## Na2Sr4PuUO12 [P21/c]
ML-r2SCAN+U results
elastic shear modulus: 38.8 GPa

## Zr$_4$ScN$_5$ [I4/m]
ML-DFT-r2SCAN results
room-temperature resistivity: 14.7 micro-ohm cm

## a-Al$_2$O$_3$ covered by crystalline Y$_3$Ti, with 4.5 O/nm² at the interface
ML-DFT-r2SCAN results
remark: a learned potential made the glass; this method failed a lab check
eWF: 3.18 eV

## V$_7$BiBa$_{12}$O$_{32}$ [Cm], point defect O$_\text{i}$
ML-r2SCAN with HSE06 band edges results
remark: further charges may be stable
donor level (1+/0) above E$_v$: 1.09 eV

## TiMgSe$_3$ [Cmc2$_1$]
ML-HSE06+D3 results
ΔH$_f$: -1.27 eV per atom

## amorphous Ni91Si9 oxide
ML-r2SCAN+rVV10 results
remark: a learned potential made the glass
Young modulus: 101 GPa

## AuErO$_2$ [R-3m], (01-18)-oriented surface
ML-RPBE results
hydrogen adsorption energy calculated with the RPBE functional: 0.35 eV

## P63/mmc NiAs(10-10) on Fm-3m Rb2O(111)
ML-r2SCAN+rVV10 with HSE06 band edges results
remark: this method failed a lab check
electron Schottky barrier: 2.02 eV

## TaSi$_2$/AlGaAs$_2$ (001) metal-semiconductor junction
ML-DFT-r2SCAN results
interfacial energy σ: 1.65 J m⁻²

## Nb$_4$N$_5$/AlAs (001) metal-semiconductor junction
ML-DFT-r2SCAN results
interfacial energy σ: 1.27 J m⁻²

## CoTe$_6$O$_{13}$ [P-1]
ML-DFT-HSE06 results
predicted E$_g$: 3.72 eV

## Rb3SiSe3 [C2/m], (001) surface
ML-DFT-r2SCAN results
E$_{vac}$ − E$_{VBM}$: 3.31 eV

## Rb3Ce2AcS6 [C2/m]
ML-DD-RSH-CAM with spin-orbit coupling results
predicted E$_g$: 4.22 eV

## FeAs [Pnma]
ML-r2SCAN, quasi-harmonic to first order results
r²SCAN orientation-averaged coefficient of linear thermal expansion at room temperature: 12.3 ppm/°C

## PdLi$_2$Br$_4$ [P4/mmm], (110)-oriented surface, from the bulk band edges
ML-DFT-HSE06 results
E$_{vac}$ − E$_{VBM}$: 6.67 eV

## BiIn$_{0.5}$Sc$_{0.5}$O$_3$/Ca$_{0.5}$Sr$_{0.5}$ZrO$_3$ interface, pseudomorphic on LaScO$_3$(001)
an ML model of a dielectric-dependent hybrid + SOC results
remark: this method failed a lab check
CBM of the second layer relative to the first layer: 1.16 eV

## amorphous As94Sr6 oxynitride with 22% N
ML-r2SCAN+rVV10 results
remark: a learned potential made the glass
material density: 4.38 g cm⁻³

## AgAlSe$_2$ (101) (I-42d) with a TbMg (110) (Pm-3m) overlayer
ML-r2SCAN+rVV10 results
remark: this method failed a lab check
W$_{sep}$: 1.81 J m⁻²

## BaSi2 [Pnma], (001) surface, from the bulk band edges
ML-DFT-r2SCAN results
E$_{vac}$ − E$_{VBM}$: 3.05 eV

## ZnAlPt$_2$Ca [I-4m2]
ML-DFT-r2SCAN results
elastic shear modulus: 27.6 GPa

## a-Hf–Al–O–N (29.8 at.% Hf, 6.1 at.% Al, 54.4 at.% O and 9.6 at.% N)
ML-r2SCAN+rVV10 results
remark: a learned potential made the glass
formation energy: -3.33 eV per atom

## Ca$_4$Ge$_3$Si [Pmm2], (010)-oriented surface
ML-RPBE results
chlorine adsorption energy calculated with the RPBE functional: -2.39 eV

## RaCa2Ge2O7 [Pmn21], Ra vacancy, in the growth that favours it most
ML-r2SCAN with HSE06 band edges results
remark: further charges may be stable
defect formation energy at mid-gap: 1.90 eV

## GeC [R3m], point defect B$_\text{C}$
ML-r2SCAN with HSE06 band edges results
remark: further charges may be stable
acceptor level (0/1-) above E$_v$: 0.64 eV

## K$_2$Sn$_2$Te$_6$Zn [P4/ncc]
ML-r2SCAN+rVV10 results
predicted E$_g$: 0.96 eV

## amorphous Si47Sr30Ta15Mg8 oxynitride with 23% N
ML-DFT-HSE06 results
remark: a learned potential made the glass
predicted electronic gap counting tail states: 4.10 eV

## amorphous Si46La37Al17 oxynitride with 39% N
ML-DFT-r2SCAN results
remark: a learned potential made the glass
formation energy: -2.51 eV per atom

## 1L antimonene contacted by Co (10-10)
ML-r2SCAN+rVV10 results
ideal work of separation (unrelaxed): 2.33 J m⁻²

## a-NbGeSbS (atomic ratio Nb:Ge:Sb:S = 31:45:14:10)
ML-r2SCAN+rVV10 results
remark: a learned potential made the glass
material density: 6.41 g cm⁻³

## Cs2MnFe(CN)6 [Fm-3m]
ML-r2SCAN and HSE06 results
ε$_s$: 7.6

## Ga$_6$Sr$_4$O$_{12}$Te [I-43m]
ML-r2SCAN, quasi-harmonic to first order results
r²SCAN orientation-averaged coefficient of linear thermal expansion at room temperature: 4.4 ppm/°C

## Ca$_5$Si$_3$O$_{11}$ [P-1]
ML-DFT-HSE06 results
high-frequency dielectric constant: 2.78